| compound | symmetry | method | electron effective mass [m_0] |
|---|---|---|---|
| Ni2In2V2PaGeO13 | #13 | ML-r2SCAN+U | 7.9 |
| C11H8N2S | #4 | ML-r2SCAN+rVV10 | 5.4 |
| LiAgCdS2 | P3m1 | ML-r2SCAN+rVV10 | 0.197 |
| Pu2NpCs3S6 | #12 | ML-r2SCAN+rVV10 | 9.7 |
| LaP2 | #9 | ML-r2SCAN | 0.61 |
| Bi2AlCs3S6 | #12 | ML-r2SCAN | 0.50 |
| Hg5BrCl4 | #166 | ML-r2SCAN+rVV10 | 0.42 |
| PbMn3Gd3IO8 | #107 | ML-r2SCAN+U | 0.52 |
| Na2Ca2Ge3O9 | #38 | ML-r2SCAN | 0.45 |
| PbNiCu2O4 | #10 | ML-r2SCAN+U | 0.67 |
| ZrTeSe4 | #10 | ML-r2SCAN+rVV10 | 0.37 |
| C14H11KO4 | C2/c | ML-r2SCAN+rVV10 | 6.1 |
| Cs2SrZrF8 | P2/m | ML-r2SCAN+rVV10 | 5.8 |
| Ca4Sb6O19 | #197 | ML-r2SCAN | 0.40 |
| PdSiS | #198 | ML-r2SCAN, without spin-orbit coupling, over all directions | 0.73 |
| Mg2Ga2O5 | P2/c | ML-r2SCAN | 0.34 |
| KN2SeO2F5 | #11 | ML-r2SCAN+rVV10 | 5.9 |
| O4H5Sb | #62 | ML-r2SCAN+rVV10 | 1.01 |
| Zn2Tl3KB4O10 | #2 | ML-r2SCAN | 1.00 |
| AcLaO3 | #62 | ML-r2SCAN | 0.86 |
| Ge6H21S2N9O | #1 | ML-r2SCAN+rVV10 | 0.92 |
| Zr3Mn4ZnF22 | I41md | ML-r2SCAN | 5.0 |
| Hf7MnO16 | #1 | ML-r2SCAN | 16.1 |
| K4Rb4Na3LiP8 | Fmmm | ML-r2SCAN+rVV10 | 0.73 |
| BiY3O6 | #1 | ML-r2SCAN | 1.79 |
| AlGaCs2Te4 | #15 | ML-r2SCAN | 0.73 |
| GaSi3C3N | #20 | ML-r2SCAN | 0.37 |
| Ti3Ca2O8 | #12 | ML-r2SCAN | 2.33 |
| Rh3CrO6 | #14 | ML-r2SCAN+U | 1.90 |
| MgTiWO6 | P3 | ML-r2SCAN | 4.6 |
| GaScCO | #166 | ML-r2SCAN+rVV10 | 0.64 |
| Y4Te3Se2S2 | #12 | ML-r2SCAN+rVV10 | 0.48 |